This document contains no calculations or measurements, only machine-learned estimates of what each named method would give. Some random noise has been added.

In this work, the dopant segregation energy (positive if the dopant prefers the semiconductor interior to every interface site) for amorphous Lu0.8Ti0.2O1.6 on Si(001) with an interstitial Ni atom at the interface (remark: an idealized interface; a learned potential made the glass) at the estimated r2SCAN level is 0.2 eV.
In this work, the dopant segregation energy (positive if the dopant prefers the semiconductor interior to every interface site) for an extra N atom between lattice sites at the interface that Si(111) forms with Cd (remark: an idealized interface) at the estimated r2SCAN level is -1.4 eV.
Checked the estimated r2SCAN interfacial segregation energy for substitutional Te on the Si site at the Si(001) face beneath a layer of Rh (remark: an idealized interface) and got -1.7 eV.
Within the estimated r2SCAN approximation, the interfacial dopant segregation energy for a single Ni interstitial at the interface of Si(110) with an overlayer of ZrVSi (remark: an idealized interface) takes the value -1.9 eV.
The energy of segregation (dopant at the optimal interface site minus dopant in the semiconductor) for substitutional Ge on the Si site at the Si(001) face beneath a layer of Er (remark: an idealized interface), according to estimated r2SCAN, is 0.02 eV.
For a system consisting of a single P atom replacing Si at the boundary between SiGe(001) and a film of ErSi (CrB type) (remark: an idealized interface), the estimated r2SCAN segregation energy (negative when the best interface site is more stable than a site inside the semiconductor) is about -2.4 eV.
Estimated r2SCAN puts the bulk-to-interface segregation energy for Sb substituting for Si at the interface that SiGe(001) forms with Ag (remark: an idealized interface) at -1.59 eV.
Estimated r2SCAN predicts the segregation energy per dopant atom for the Y (hcp)/Si(110) interface with an extra Cu atom between lattice sites (remark: an idealized interface) to be about -1.8 eV.
The estimated r2SCAN value of the interfacial segregation energy for the Sb-on-Si substitution at the Si(111) face beneath a layer of Zr2Si (remark: an idealized interface) is -0.5 eV.
In the estimated r2SCAN description of substitutional Mg at the interface between RuO2 (rutile type) and Si(110) (remark: an idealized interface), the bulk-to-interface transfer energy (dopant energy at the best interface site minus that in the semiconductor) is -2.56 eV.
For Ba (bcc) on Si(001) with As at a site normally held by Si at the interface (remark: an idealized interface), the segregation energy (minimum dopant energy over interface sites minus its energy within the semiconductor) expected from estimated r2SCAN is -0.72 eV.
The best-site segregation energy (interface minus semiconductor interior) for the Cu (fcc)/SiGe(110) interface with a single Co interstitial (remark: an idealized interface), according to estimated r2SCAN, is about -1.7 eV.
As for the Al_Si substitutional defect where IrGa (relaxed from COD 1523837) meets Si(110) (remark: an idealized interface), the best-site segregation energy with estimated r2SCAN comes out at about -2.3 eV.
The short answer is that the estimated r2SCAN best-site segregation energy (interface minus semiconductor interior) for Ti at an interstitial site where Zr meets Ge(111) (remark: an idealized interface) is -2.7 eV.
For an interface between NiB and Si(110) containing an extra Zn atom between lattice sites (remark: an idealized interface), the dopant segregation energy (best interface site relative to the semiconductor interior, negative if the interface is preferred) expected from estimated r2SCAN is -2.6 eV.
